Estimated by a model fitted to DFT

ML-HSE run on rhombohedral LaAlO₃ (R3̄c), C replacing Al complexed with Fe in an interstitial position (remark: shallow levels aren't counted) finished: transition level above valence band (+4/+3) = 1.23 eV
ML-r²SCAN run on Y3Al5O12 (Ia-3d), S migration by the interstitial mechanism, garnet, charge 0 finished: migration barrier = 0.85 eV
ML-HSE run on 2H-WS2 (P63/mmc), O on S's site next to Sn on W's site (remark: shallow levels aren't counted) finished: transition level below conduction band (-1/-2) = 0.94 eV
surrogate HSE run on zircon (ZrSiO₄), Ga replacing Zr complexed with S replacing O finished: binding energy (positive if they attract) (between neutral defects) = 1.98 eV
ML-estimated HSE run on beta-Ga₂O₃ (C2/m), Hf replacing Ga complexed with N in an interstitial position finished: binding energy (positive if they attract) (Hf_Ga(+1) + N_i(-1) → Hf_Ga–N_i(0)) = 1.04 eV
estimated HSE run on cuprite Cu₂O (Pn3̄m), Hfᵢ diffusion, charge state +4 finished: migration barrier = 1.09 eV
ML-predicted HSE run on 3C-SiC (F4̄3m), vacancy-mediated I diffusion on the Si sublattice, charge state -1 finished: migration barrier = 4.8 eV
ML-HSE run on rutile SnO2 (P42/mnm), Ga on Sn's site next to La on Sn's site finished: binding energy (positive if they attract) (Ga_Sn(-1) + La_Sn(0) → Ga_Sn–La_Sn(-1)) = 0.7 eV
ML-estimated HSE run on Si₂N₂O (Cmc2₁), antisite O on the N sublattice complexed with Mn in an interstitial position (remark: shallow levels aren't counted) finished: transition level above valence band (+3/+2) = 0.83 eV
ML-predicted HSE run on magnesium oxide MgO, La replacing Mg complexed with Nb replacing Mg finished: binding energy (positive if they attract) (Fermi level at the valence band's top) = -1.17 eV
ML-estimated HSE run on hexagonal La₂O₃, Nb replacing La complexed with Y replacing La finished: binding energy (positive if they attract) (Nb_La(-2) + Y_La(0) → Nb_La–Y_La(-2)) = 0.19 eV
ML-predicted HSE run on indium gallium zinc oxide InGaZnO₄ (P2/m), Li replacing Zn complexed with Be in an interstitial position, compositionally ordered alloy finished: binding energy (positive if they attract) (Li_Zn(-1) + Be_i(+2) → Li_Zn–Be_i(+1)) = 1.4 eV
surrogate HSE run on α-quartz GeO₂ (P3₁21), Ge vacancy complexed with Cr in an interstitial position finished: binding energy (positive if they attract) (v_Ge(-4) + Cr_i(+1) → v_Ge–Cr_i(-3)) = 4.97 eV
ML-predicted HSE run on hexagonal BN, Sn replacing B complexed with K in an interstitial position finished: binding energy (positive if they attract) (Sn_B(-1) + K_i(-1) → Sn_B–K_i(-2)) = 1.56 eV
ML-predicted HSE run on zinc oxide ZnO, As replacing Zn complexed with an O vacancy finished: binding energy (positive if they attract) (between neutral defects) = 0.7 eV
surrogate r²SCAN run on monoclinic HfO₂ (P2₁/c), Nᵢ diffusion, charge state -1 finished: migration barrier = 1.91 eV